(10-1) triclinic C2Ge3InTi2V5 surface (P1); ML-DFT (r2SCAN); surface energy 1.87 J/m^2
orthorhombic CaO6Ta2 (Pmc21), Ca vacancy (V(Ca)) diffusion, ion charge: 2, path: the easiest; ML-r2SCAN on a learned potential's paths; E_mig 3.16 eV
Ag0.5K0.5NbO3/LaYO3, (001) orientation, at the in-plane lattice constant of Sr0.5Pb0.5Hf0.75Sn0.25O3; an ML model of a dielectric-dependent hybrid with spin–orbit coupling (remark: this method failed a lab check); Ev(K0.5Ag0.5NbO3) - Ev(LaYO3) 0.54 eV
orthorhombic Br2I3Mg2Na (Cmcm); ML-DFT (r2SCAN); ΔHf -1.43 eV atom⁻¹